ML estimates for real and hypothetical materials

ML-r2SCAN gives the Al2Au4CaSc(0001) surface [R-3m, rhombohedral] an azimuthally averaged tensile surface stress of 0.53 N/m.
ML-r2SCAN predicts that the Ba9Ir2Sn9SrZn5(010) surface [Fddd, orthorhombic] has an azimuthally averaged tensile surface stress of 0.34 N/m.